Y5Te7 (C2/m), (001) surface by ML-RPBE => E_ads of OH (RPBE) -1.61 eV
Nb4Si (P42/mmc), (100) surface by ML-r²SCAN => adsorption energy of OOH calculated with the r²SCAN functional 1.60 eV
intermetallic NaFe28Pd22Ga5 (No. 12), (001) face by ML-BEEF-vdW, on RPBE's structures => CO adsorption energy (BEEF-vdW) -0.78 eV
intermetallic NbMoPd (No. 166), (0001) face by ML-RPBE => E_ads of CO (RPBE) -0.93 eV
GeBi (P63/mmc), (10-11) surface by ML-RPBE => E_ads of COOH (RPBE) 0.03 eV
orthorhombic barium indate, (010) face by ML-r²SCAN => adsorption energy of CH3 calculated with the r²SCAN functional 0.11 eV
tungsten sulfide W15S19 (No. 167), (10-14) face by ML-RPBE => RPBE-calculated carbon adsorption energy ΔE_C* 3.07 eV
Ge2 S3 Sc5 (No. 12), (100) face by ML-RPBE => RPBE-calculated hydrogen adsorption energy ΔE_H* 0.27 eV
titanium gallium nitride Ti2Ga2N (No. 8), (010) face by ML-r²SCAN => adsorption energy of H2O calculated with the r²SCAN functional -0.76 eV
Nd3 Sb1 Se2 (No. 71), (001) face by ML-RPBE => RPBE-calculated nitrogen adsorption energy ΔE_N* 0.55 eV
intermetallic LaAg4Al2 (No. 139), (116) face by an ML model of the study of adsorption in HSE06+D4 (starting from r2SCAN's structures) => adsorption energy of oxygen from HSE06 with the D4 dispersion correction -1.80 eV
Mn2 Si1 Te1 Ti2 (No. 189), (21-30) face by an ML model of the study of adsorption in HSE06 (starting from r2SCAN's structures) => OH adsorption energy (HSE06) -1.86 eV
HfSi (Cmcm), (111) surface by ML-BEEF-vdW, on RPBE's structures => O adsorption energy (BEEF-vdW) -1.51 eV
TiRhAl (Amm2), (100) surface by ML-r²SCAN => r2SCAN-calculated carbon adsorption energy ΔE_C 1.92 eV
molybdenum niobium nitride Mo5NbN6 (No. 164), (01-11) face by ML-RPBE => RPBE-calculated hydrogen adsorption energy ΔE_H* -0.65 eV
intermetallic ScPd2Sn (No. 225), (110) face by ML-RPBE => RPBE-calculated oxygen adsorption energy ΔE_O* -1.17 eV
thulium silver germanide TmAgGe (No. 189), (11-21) face by ML-RPBE => RPBE-calculated hydrogen adsorption energy ΔE_H* -0.57 eV
intermetallic NbMnCo (No. 38), (100) face by ML-r²SCAN => adsorption energy of HCOO calculated with the r²SCAN functional -3.22 eV
Y2O3 (P-3m1), (0001) surface by an ML model of the study of adsorption in HSE06 (starting from r2SCAN's structures) => H2O adsorption energy (HSE06) -0.53 eV
manganese iron nitride MnFe3N4 (No. 160), (10-17) face by an ML model of the study of adsorption in HSE06+D4 (starting from r2SCAN's structures) => adsorption energy of hydrogen from HSE06 with the D4 dispersion correction -0.94 eV
B3 C2 K2 N1 (No. 5), (22-1) face by ML-RPBE => RPBE-calculated hydrogen adsorption energy ΔE_H* -0.41 eV
neodymium gallium nitride Nd3GaN3 (No. 129), (113) face by ML-RPBE => RPBE-calculated nitrogen adsorption energy ΔE_N* -0.30 eV
intermetallic Ag5GaAl2 (No. 72), (101) face by ML-RPBE => E_ads of HCOO (RPBE) -1.24 eV
niobium oxide Nb5O (No. 12), (010) face by an ML model of the study of adsorption in HSE06 (starting from r2SCAN's structures) => ΔE_H* (HSE06) -1.19 eV
As1 In1 Si1 (No. 1), (-221) face by an ML model of the study of adsorption in HSE06 (starting from r2SCAN's structures) => ΔE_S* (HSE06) -0.75 eV
intermetallic La2Mg10Ag3Pd4 (No. 191), (10-11) face by an ML model of the study of adsorption in HSE06 (starting from r2SCAN's structures) => ΔE_O* (HSE06) -2.31 eV
InGaB2Se2S2 (P-3m1), (0001) surface by ML-r²SCAN => r2SCAN-calculated sulfur adsorption energy ΔE_S 1.63 eV
intermetallic Ti5Pd (No. 13), (10-2) face by ML-r²SCAN => adsorption energy of OH calculated with the r²SCAN functional -2.75 eV
ilmenite-type ZnMnO3, (2-1-13) face by ML-RPBE => E_ads of CH3 (RPBE) 0.41 eV
Sr2Pd6Sn (C2/m), (010) surface by an ML model of the study of adsorption in HSE06+D4 (starting from r2SCAN's structures) => CO adsorption energy (HSE06+D4) -2.07 eV
strontium rhodium phosphide SrRh2P2 (No. 139), (103) face by ML-RPBE => E_ads of CO (RPBE) -1.02 eV
intermetallic Be2Cu3Sn5 (No. 72), (101) face by an ML model of the study of adsorption in HSE06 (starting from r2SCAN's structures) => ΔE_H* (HSE06) -0.09 eV